ML estimates for real and hypothetical materials (not calculations).

[ML-r²SCAN] orthorhombic Mg5Y6As (Cmmm): estimated band gap E_g = 0.00 eV
[ML-r²SCANh] rhombohedral Be2Ge3O8 (R32): ε_∞ = 3.35